Estimates for ideal, clean interfaces

When the Fd-3m MgCu2(111)/C2/m Pt3Si(11-1) interface is calculated with ML-predicted r²SCAN+rVV10, the work of interfacial separation is 3.52 J/m^2. We ran ML-predicted r²SCAN+rVV10 on the C2/m Pt3Si(10-1)/Fd-3m MgAl2O4(110) interface (remark: this method failed a lab check: work of separation) and found that its work of interfacial separation is 1.59 J/m^2. When the Fm-3m Cu(100)/Pm-3m VIr3(110) interface is calculated with ML-predicted r²SCAN+rVV10, the work of interfacial separation is 3.91 J/m^2. We ran ML-predicted r²SCAN+rVV10 on the Pm-3m ScRh3(100)/Pm-3m CuAu3(110) interface and found that its work of interfacial separation is 3.19 J/m^2. We ran ML-predicted r²SCAN+rVV10 on Fm-3m Ni(100) on Cmm2 V2MoO8(010) (remark: this method failed a lab check: work of separation) and found that its work of interfacial separation is 2.26 J/m^2. We ran ML-predicted r²SCAN+rVV10 on the Fm-3m Pt(110)/R-3m CuInO2(11-20) interface (remark: this method failed a lab check: work of separation) and found that its work of interfacial separation is 2.22 J/m^2. When the Fd-3m SrPd2(111)/I4/mcm W5Si3(110) interface is calculated with ML-predicted r²SCAN+rVV10, the work of interfacial separation is 2.51 J/m^2. When the P4/mmm CuAu(001)/Fm-3m Cu(110) interface is calculated with ML-predicted r²SCAN+rVV10, the work of interfacial separation is 3.69 J/m^2. When Fd-3m CoCr2O4(100) on Fm-3m SnF3(100) is calculated with ML-predicted r²SCAN+rVV10, the work of interfacial separation is 1.46 J/m^2. When the I4/mcm Nb5Si3(101)/I41/amd Sn(100) interface is calculated with ML-predicted r²SCAN+rVV10, the work of interfacial separation is 2.58 J/m^2. When the O-terminated PtCoO2(01−11) (delafossite structure)/TiAl(101) interface is calculated with ML-predicted r²SCAN+rVV10 (remark: this method has passed no lab check, and failed one on pairs that react), the work of separation (WoS) is 4.55 J/m^2. When the P63/mmc YCuO2(11-22)/F-43m AlSb(100) interface is calculated with ML-predicted r²SCAN+rVV10, the work of interfacial separation is 1.61 J/m^2. When the I4/mmm In(001)/P6/mmm NbB2(10-11) interface is calculated with ML-predicted r²SCAN+rVV10, the work of interfacial separation is 1.57 J/m^2. When R32 Ni3S2(10-11) on P4/nmm LaOBr(001) is calculated with ML-predicted r²SCAN+rVV10 (remark: this method failed a lab check: work of separation), the work of interfacial separation is 0.67 J/m^2. We ran ML-predicted r²SCAN+rVV10 on the P63/mmc PtSn(10-10)/Fd-3m LaRh2(100) interface and found that its work of interfacial separation is 3.01 J/m^2. We ran ML-predicted r²SCAN+rVV10 on Fd-3m Ge(100) on Pm-3m KZnF3(110) and found that its work of interfacial separation is 0.91 J/m^2. We ran ML-predicted r²SCAN+rVV10 on the P63/mmc Cd(0001)/Pbcn W2C(111) interface and found that its work of interfacial separation is 2.53 J/m^2. When the C2/c Li3TaO4(001)/Pm-3m BaSnO3(110) interface is calculated with ML-predicted r²SCAN+rVV10, the work of interfacial separation is 1.3 J/m^2. When the Pm-3m RuAl(100)/P-62m Pd2Ge(10-10) interface is calculated with ML-predicted r²SCAN+rVV10, the work of interfacial separation is 4.32 J/m^2. When the Fd-3m SrPd2(111)/Fd-3m ScNi2(111) interface is calculated with ML-predicted r²SCAN+rVV10, the work of interfacial separation is 2.56 J/m^2. When the Fm-3m Ag(100)/Pm-3m ZrIr3(100) interface is calculated with ML-predicted r²SCAN+rVV10, the work of interfacial separation is 3.76 J/m^2. We ran ML-predicted r²SCAN+rVV10 on the Fm-3m PbF2(111)/F-43m BeTe(110) interface and found that its work of interfacial separation is 0.78 J/m^2. We ran ML-predicted r²SCAN+rVV10 on the I4/mmm In(001)/P42/ncm AuBr(001) interface (remark: this method failed a lab check: work of separation) and found that its work of interfacial separation is 0.3 J/m^2. We ran ML-predicted r²SCAN+rVV10 on the R-3m PdCoO2(0001)/P-3m1 HfTe2(0001) interface and found that its work of interfacial separation is 2.1 J/m^2.